crystal; space group; system; functional; remark; result
La1 O3 Ti1; Pbcm; -; ML-r²SCAN; without LO-TO splitting; highest Γ-point phonon frequency 664 cm^-1
O1 Ra2 Sb2 Sr2; I4/mmm; -; ML-r2SCAN and r2SCAN+rVV10; -; electronic dielectric constant 7.7
LiBeScO3; P-1; -; ML-PBE0; -; electronic dielectric constant 3.2
WReB4; Pmm2; -; ML-r²SCAN; -; estimated energy gap 0.0 eV
Se8 Sn2 Zr3; C2/m; Ta_Zr defect; ML-DD-RSH-CAM; further charges may be stable; transition level ε(+/0) measured from the VBM 0.7 eV
SrSb2O6; C2/m; -; ML-r²SCAN; -; shear modulus 50 GPa
V₂AlC(0001) [P6₃/mmc]/InGaO₃(0001) [P6₃/mmc] interface; -; -; ML-r2SCAN+rVV10 with HSE06 band edges; this method failed a lab check; φ_Bn -0.2 eV
a-SiO₂/a-HfO₂ (oxide layer: 50% C + 50% W); -; -; ML-r²SCAN; "a learned potential made the glass; this method failed a lab check; the HfO2 is largely crystalline"; Vth change -0.34 V
Ba1 Be1 O7 P2; P1̄; -; ML-r²SCAN; -; Tr(κ_L)/3 of the isotopically pure material at 300 K (BTE, r2SCAN functional) 2.3 W m-1 K-1
C3 Mo1 Re4; P6̄m2; -; ML-r²SCAN; -; free-carrier plasma frequency 4.6 eV
N2 S1 Sr2; I4₁/amd; -; ML-r²SCAN; -; estimated energy gap 0.8 eV
melt-quenched amorphous Hf₀.₆₉Si₀.₁₈Al₀.₁₃O₁.₁₇₈N₀.₅₀₅; -; -; ML-r²SCAN; a learned potential made the glass; static relative permittivity 17
Cd5 S4 Se1; R3m; Ir_Cd defect; ML-r2SCAN+rVV10 with HSE06 band edges; further charges may be stable; transition level ε(0/-) measured from the VBM 1.6 eV
Fe10 K3 Pt6 Te4; Pm; -; ML-r²SCAN; -; K_0 47 GPa
Cr1 Cs7 Ga7 O18 Sr2; R3̄m; -; ML-r²SCAN; -; average linear thermal expansion coefficient at 300 K 13 ×10⁻⁶ K⁻¹
SrSe(100) [Fm3̄m] covered by AlPO₄(0001) [P3₁21]; -; -; ML-r2SCAN+rVV10 with HSE06 band edges; -; E_v(AlPO₄) - E_v(SrSe) -3.4 eV
Cr3 Ga2 O12; Immm; -; ML-r²SCAN; -; conduction-band effective mass 5 m_e
Ca1 O20 P7 Y1; C2/c; -; ML-r²SCAN; -; Tr(κ_L)/3 of the isotopically pure material at 300 K (BTE, r2SCAN functional) 1.3 W m-1 K-1
Ag4 Ca2 Mo1 Si8 Ta1; Amm2; -; ML-r²SCAN; -; formation energy from the elements -0.2 eV atom⁻¹
BaPdCuZn; R3m; -; ML-r²SCAN; -; formation energy from the elements -0.4 eV atom⁻¹
In0.875Al0.125As0.4375Sb0.5625/GaSb on GaSb(110); -; -; ML-HSE06+SOC; this method failed a lab check; E_v(In₀.₈₇₅Al₀.₁₂₅As₀.₄₃₇₅Sb₀.₅₆₂₅) - E_v(GaSb) -0.1 eV
Sn on F-terminated diamond(001); -; -; ML-r²SCAN; -; interfacial energy γ -3.3 J m-2
V(110)–arsenene monolayer interface; -; -; ML-r2SCAN+rVV10 with HSE06 band edges; this method failed a lab check; φ_Bn 0.9 eV
PdTe₂–MoSSe monolayer (S side down) interface; -; -; ML-r2SCAN+rVV10; -; W_ad (unrelaxed) 0.3 J m-2
Al2 Cs1 P4 Rb1 S14; C2; -; ML-HSE; -; electronic dielectric constant 3.9
Ga(010) on La-ended La2SiO5(010) (X1 oxyorthosilicate structure); -; -; ML-r2SCAN+rVV10 with HSE06 band edges; -; φ_Bn 2.3 eV
Se5 Si1 V2; R3̄m; -; ML-r2SCAN+rVV10; -; estimated energy gap 0.0 eV
interface of In₀.₇₅Ga₀.₂₅As₀.₆₈₇₅P₀.₃₁₂₅ with InₓAl₁₋ₓAs (x = 0.6875) grown on InP(001); -; -; ML-HSE06+SOC; this method failed a lab check; E_v(In₀.₇₅Ga₀.₂₅As₀.₆₈₇₅P₀.₃₁₂₅) - E_v(In₀.₆₈₇₅Al₀.₃₁₂₅As) 0.0 eV
Ge1 Mn2 Zn1; P4/mmm; -; ML-r²SCAN; -; bulk resistivity at room temperature 27 μΩ·cm
Na8TiAs4; P4; -; ML-r2SCANh; -; formation energy from the elements -0.7 eV atom⁻¹
Tl₃Zr gate on a-ZrO₂; -; -; ML-r²SCAN; "a learned potential made the glass; this method failed a lab check"; effective work function of the metal on the dielectric 3.7 eV
C₅H₉GdN₂O₈; C222₁; migration of the Gd vacancy, ion charge: 2, path: the easiest; ML-HSE06 on a learned potential's paths; -; migration energy barrier 2.4 eV